However they are worded, all statements below give machine-learned estimates of the named method's results, not calculations or measurements. Some random noise has been added.

The ML-predicted r²SCAN value of the segregation energy per dopant atom for an interface between niobium (bcc) and germanium(100) containing a substitutional S atom (remark: an idealized interface) is -3.62 eV.
This section concerns a single Zn interstitial at the interface of SiGe(100) with an overlayer of lanthanum (remark: an idealized interface), whose segregation energy (negative when the best interface site is more stable than a site inside the semiconductor) in ML-predicted r²SCAN is about -2.8 eV.
Property: bulk-to-interface segregation energy; system: substitutional S at an interface site in the beryllium/silicon(110) stack (remark: an idealized interface); ML-predicted r²SCAN value: -2.3 eV.
Property: segregation energy; system: a single Mn interstitial at the boundary between germanium(110) and a film of tantalum carbide (remark: an idealized interface); ML-predicted r²SCAN value: -3.52 eV.
Density functional theory with ML-predicted r²SCAN puts the interface segregation energy (lowest-energy interface site minus semiconductor bulk site) for a single Zn atom replacing Si at an interface site in the Hf0.5Zr0.5O1.45N0.36/silicon(100) stack (remark: an idealized interface; a learned potential made the glass) at -0.3 eV.
Question: For one Mn atom in an interstitial position at the boundary between silicon(100) and a film of niobium pentoxide (remark: an idealized interface; a learned potential made the glass), what is the bulk-to-interface transfer energy (dopant energy at the best interface site minus that in the semiconductor) in ML-predicted r²SCAN? Answer: -0.4 eV.
Checked the ML-predicted r²SCAN best-site segregation energy (interface minus semiconductor interior) for the alumina/silicon(100) interface with Mg occupying one Si site (remark: an idealized interface; a learned potential made the glass) and got -2.5 eV.
If you need the segregation energy (negative when the best interface site is more stable than a site inside the semiconductor) for the Pd2As (relaxed from COD 9012381)/silicon(100) interface with an extra Mo atom between lattice sites (remark: an idealized interface), ML-predicted r²SCAN gives about -1.5 eV.
